Surrogate-model predictions

{"formula": "Fm-3m NdTe(100) on Cmcm CaPtO3(011)", "xc": "surrogate r2SCAN+rVV10", "remark": "this method failed a lab check: work of separation", "work of interfacial separation [J m-2]": 2.62}
{"formula": "SrTl(111) (Pm-3m) on Bi2Te2Se(0001) (R-3m)", "xc": "surrogate r2SCAN+rVV10", "remark": "this method failed a lab check: work of separation", "work of interfacial separation [J m-2]": 0.9}
{"formula": "PbTe(110) (Fm-3m) on LaInO3(100) (Pnma)", "xc": "surrogate r2SCAN+rVV10", "work of interfacial separation [J m-2]": 0.62}
{"formula": "N-ended Ti3AlN(111)/Cu(001) interface", "xc": "surrogate r2SCAN+rVV10", "remark": "this method has passed no lab check, and failed one on pairs that react", "work of separation (WoS) [J m-2]": 2.84}
{"formula": "TiRu(100) (Pm-3m) on Na3Sb(10-10) (P63/mmc)", "xc": "surrogate r2SCAN+rVV10", "remark": "this method failed a lab check: work of separation", "work of interfacial separation [J m-2]": 1.35}
{"formula": "LiTaO3(11−20)/Co(0001) interface", "xc": "surrogate r2SCAN+rVV10", "remark": "this method failed a lab check: a work of adhesion's change between two substrates", "work of separation (WoS) [J m-2]": 1.55}
{"formula": "ZnTiO3(0001) (R-3) on Li3As(10-10) (P63/mmc)", "xc": "surrogate r2SCAN+rVV10", "work of interfacial separation [J m-2]": 1.43}
{"formula": "SrMg(111) (Pm-3m) on CaSe(100) (Fm-3m)", "xc": "surrogate r2SCAN+rVV10", "remark": "this method failed a lab check: work of separation", "work of interfacial separation [J m-2]": 0.65}
{"formula": "I-42d CuInTe2(110) on Pca21 ZrO2(110)", "xc": "surrogate r2SCAN+rVV10", "work of interfacial separation [J m-2]": 0.63}
{"formula": "Co2AlSi2(11-20) (P-3m1) on NbIr(101) (P4/mmm)", "xc": "surrogate r2SCAN+rVV10", "work of interfacial separation [J m-2]": 4.08}
{"formula": "Pm-3m LuMg(110) on Pnma TiSi(110)", "xc": "surrogate r2SCAN+rVV10", "work of interfacial separation [J m-2]": 2.77}
{"formula": "TiC(100) (Fm-3m) on AlSb(110) (F-43m)", "xc": "surrogate r2SCAN+rVV10", "remark": "this method failed a lab check: work of separation", "work of interfacial separation [J m-2]": 1.09}
{"formula": "AuSn(10-11) (P63/mmc) on Hf2Ge(101) (I4/mcm)", "xc": "surrogate r2SCAN+rVV10", "work of interfacial separation [J m-2]": 2.65}
{"formula": "Pd(110) (Fm-3m) on ScPt3(110) (Pm-3m)", "xc": "surrogate r2SCAN+rVV10", "work of interfacial separation [J m-2]": 4.7}
{"formula": "Mo3Ge(110) (Pm-3n) on AgAlTe2(110) (I-42d)", "xc": "surrogate r2SCAN+rVV10", "remark": "this method failed a lab check: work of separation", "work of interfacial separation [J m-2]": 2.57}
{"formula": "TmMg(100) (Pm-3m) on Nb3Se4(10-10) (P63/m)", "xc": "surrogate r2SCAN+rVV10", "work of interfacial separation [J m-2]": 2.24}